Task: estimate the ML-HSE06 on a learned potential's paths result for S(i) migration in BeS2Se2Zn3 (space group P21/m, #11) (path: the easiest).
Answer: migration barrier 0.50 eV

Task: estimate the ML-HSE06 on a learned potential's paths result for Sc vacancy migration in ordered Sc0.25In0.75N (space group P63mc, #186) (ion charge: 2, path: the easiest).
Answer: migration barrier 2.38 eV

Q: What does ML-r2SCAN on a learned potential's paths give for Ag migration by the interstitial mechanism in AgAlSe2 (space group I-42d) (charge: 1, path: the easiest)?
A: The migration barrier is 0.03 eV.

Task: estimate the ML-r2SCAN+U on a learned potential's paths result for O(i) migration in Ga2O3 (space group R-3c, #167) (path: the easiest).
Answer: migration barrier 0.83 eV